We used a machine-learned model to estimate what the named method would give for every value below; these are not calculations or measurements. Some random noise has been added.

The estimated r2SCAN functional places the segregation energy (dopant energy at the best interface site minus that inside the semiconductor) for a single C atom replacing Si located at the Si(110)/Mo2C (ζ-Fe2N type) boundary (remark: an idealized interface) at about -1.2 eV.
System: Ga on a host lattice site located at the Ge(001)/Sn boundary (remark: an idealized interface); functional: estimated r2SCAN; solute segregation energy (energy with the dopant at its preferred interface site less that with it in the semiconductor): -0.4 eV.
The estimated r2SCAN result for the interfacial segregation energy (energy at the preferred interface site, taking the semiconductor interior as zero) of an interstitial Mn atom at the boundary between Si(001) and a film of HfRu (remark: an idealized interface) is about -2.4 eV.
For the interface segregation energy of the Sc_i defect at the Zr5Ge3/Ge(110) interface (remark: an idealized interface), estimated r2SCAN yields about -2.3 eV.
We report the estimated r2SCAN dopant segregation energy (best interface site relative to the semiconductor interior, negative if the interface is preferred) for C at an interstitial site at the buried interface of RhSn2-covered Si(001) (remark: an idealized interface) as -2.49 eV.
Question: For the S-on-Si substitution at the boundary between SiGe(001) and a film of W (remark: an idealized interface), what is the segregation energy (energy change on moving the dopant from inside the semiconductor to its most stable interface site) in estimated r2SCAN? Answer: about -2.37 eV.
In the estimated r2SCAN description of N on a host lattice site at the interface between PtGe2 and Ge(111) (remark: an idealized interface), the best-site segregation energy (interface minus semiconductor interior) is about -1.85 eV.
Entry for B on the Si sublattice at the BaGe6/Si(001) interface (remark: an idealized interface): estimated r2SCAN best-site segregation energy = -0.6 eV.
According to estimated r2SCAN, the interface segregation energy (lowest-energy interface site minus semiconductor bulk site) for Mg on a host lattice site at the Ta2Ni/Si(111) interface (remark: an idealized interface) equals -3.4 eV.
For the S interstitial at the Si(001) face beneath a layer of AuSn (remark: an idealized interface), the bulk-to-interface transfer energy (dopant energy at the best interface site minus that in the semiconductor) at the estimated r2SCAN level of theory is about -3.86 eV.
Result for the amorphous Nb2O5/Si(001) interface with Nb at an interstitial site (remark: an idealized interface; a learned potential made the glass), estimated r2SCAN level, segregation energy (final minus initial energy as the dopant leaves the semiconductor interior for the best interface site): -0.12 eV.
The table lists the estimated r2SCAN solute segregation energy (energy with the dopant at its preferred interface site less that with it in the semiconductor) for the Al interstitial at an interface site in the WB/Si(001) stack (remark: an idealized interface) as about -2.85 eV.
The estimated r2SCAN interfacial segregation energy (energy at the preferred interface site, taking the semiconductor interior as zero) for one Mo atom in an interstitial position placed at the Ti-on-Si(110) interface (remark: an idealized interface) is -3.4 eV.
With the estimated r2SCAN functional, the segregation energy (minimum dopant energy over interface sites minus its energy within the semiconductor) for As occupying one Ge site sitting between the Gd3Si5 film and the Ge(111) surface (remark: an idealized interface) works out to about -1.49 eV.
Result for interstitial vanadium where TiSi2 (C54) meets SiGe(110) (remark: an idealized interface), estimated r2SCAN level, segregation energy (dopant energy at the best interface site minus that inside the semiconductor): about -1.72 eV.
What does estimated r2SCAN give for the segregation energy of S substituting for Si at the Si(110) face beneath a layer of Mo3Ge (remark: an idealized interface)? -2.4 eV.
In the estimated r2SCAN description of the amorphous Zn0.7Zr0.3O1.3/Si(001) interface with a single Al interstitial (remark: an idealized interface; a learned potential made the glass), the dopant segregation energy (best interface site relative to the semiconductor interior, negative if the interface is preferred) is about -5.0 eV.
In this work, the interfacial segregation energy for a single Sn atom replacing Si sitting between the Y3Si5 film and the SiGe(001) surface (remark: an idealized interface) at the estimated r2SCAN level is 0.0 eV.
